compound	space group	functional	bulk elastic modulus [GPa]
Y4NiMn3O12	P4/mnc	ML-r²SCAN+U	183
BBeCrGe3Ti2	P21/m, no. 11	ML-r²SCAN	132
AlCdO6SrTa	F-43m, no. 216	ML-r²SCAN	200
Rh8SnY3	R3m, no. 160	ML-r²SCAN	170
Nb3Fe3Sb4Pt12	P-31m	ML-r²SCAN+rVV10	169
Al2OTi3	P4132, no. 213	ML-r²SCAN+rVV10	162
Na8O5S5Te2	P-1, no. 2	ML-r²SCAN	30.0
CaCoLa4	P21/m, no. 11	ML-r²SCAN	22.8